Machine-learning estimates, not calculations

compound; theory; remark; work of separation [J/m²]
Fd-3m HfW2(100) on Fm-3m Cu(111); surrogate r2SCAN+rVV10; -; 3.84
Fm-3m NdS(100) on Fm-3m Ar(100); surrogate r2SCAN+rVV10; this method failed a lab check: work of separation; 0.19
Fm-3m TbTe(100)/P4/mmm TiAl(101); surrogate r2SCAN+rVV10; -; 1.49
Cmcm ZrSi(010)/P-6m2 TaN(10-10); surrogate r2SCAN+rVV10; -; 1.72
I-42d AgInS₂(110)/Pm-3m ScF₃(110); surrogate r2SCAN+rVV10; -; 0.93
P-62m TaN(11-20)/Pnma Sn₂S₃(001); surrogate r2SCAN+rVV10; this method failed a lab check: work of separation; 0.41
Pm-3m ScPt(111)/Fm-3m Al(110); surrogate r2SCAN+rVV10; -; 3.4
Pb(001)/ruthenium diboride-structured RuB₂(110) stack; surrogate r2SCAN+rVV10; this method has passed no lab check, and failed one on pairs that react; 1.6
P4/nmm Ba₂OTe(001)/Pnma Sn₂S₃(001); surrogate r2SCAN+rVV10; -; 0.35
I4/mcm Hf₂Si(211)/P-3m1 CaZn₂P₂(0001); surrogate r2SCAN+rVV10; this method failed a lab check: work of separation; 1.94
Pnnm CuSe₂(010)/P6₃/mmc Zr(10-11); surrogate r2SCAN+rVV10; -; 4.15
Cmcm Pd₃Te₂(021)/R-3m Ba₃Nb₂O₈(0001); surrogate r2SCAN+rVV10; this method failed a lab check: work of separation; 0.52
P4/mmm CuAu(110)/Pm-3m Ti₃InN(100); surrogate r2SCAN+rVV10; -; 2.98
Li(110)/B-terminated aluminium diboride-structured ScB₂(11−21) stack; surrogate r2SCAN+rVV10; this method has passed no lab check, and failed one on pairs that react; 2.68
P63/mmc Ru(0001) on P21/m ZrTe3(001); surrogate r2SCAN+rVV10; -; 1.88
P6₃/mmc Tc(0001)/Im-3m Li(110); surrogate r2SCAN+rVV10; -; 2.27
Fm-3m CaO(100)/I4/mcm Ba₃SiO₅(110); surrogate r2SCAN+rVV10; -; 0.89
I-42m V3S(110) on Imma BaAg2(011); surrogate r2SCAN+rVV10; -; 1.36
I4/mcm W5Si3(101) on Pm-3m ZrRh3(111); surrogate r2SCAN+rVV10; -; 4.98
Pm-3m HfRu(110)/P6/mmm NbAu₂(10-10); surrogate r2SCAN+rVV10; -; 5
Fm-3m GeTe(100) on Fdd2 Ba3P4(110); surrogate r2SCAN+rVV10; -; 0.64
Fm-3m Pd(100)/P2₁/c Ca₃WO₆(010); surrogate r2SCAN+rVV10; this method failed a lab check: work of separation; 1.46
Fm-3m Ni(100) on P21212 Pd7Se4(010); surrogate r2SCAN+rVV10; -; 2.9
Pnma TiSi(110)/Fd-3m MgCu₂(100); surrogate r2SCAN+rVV10; -; 2.58
Fm-3m BaO(100)/Pnma BiCuS₂(001); surrogate r2SCAN+rVV10; -; 0.64
Fm-3m Rh(111)/I-42m Cu₂ZnGeSe₄(101); surrogate r2SCAN+rVV10; this method failed a lab check: work of separation; 2.49
TiAl(101) on Cu2O(111) (cuprite structure); surrogate r2SCAN+rVV10; this method failed a lab check: a work of adhesion's change between two substrates; 3.06
Fm-3m K₂Te(110)/R-3m NaLuS₂(10-14); surrogate r2SCAN+rVV10; -; 0.5
P6₃/mmc Ru(0001)/P-4m2 InGaSb₂(100) [zincblende (110)]; surrogate r2SCAN+rVV10; this method failed a lab check: work of separation; 2.29
Pm-3m ZrRh3(111) on P-3m1 ZrS2(0001); surrogate r2SCAN+rVV10; this method failed a lab check: work of separation; 1.92
R-3m PdCoO2(0001) on Pm-3m TbMg(100); surrogate r2SCAN+rVV10; -; 5.78
Pm-3m FeNi3(110) on Pna21 CdP2(010); surrogate r2SCAN+rVV10; this method failed a lab check: work of separation; 2.34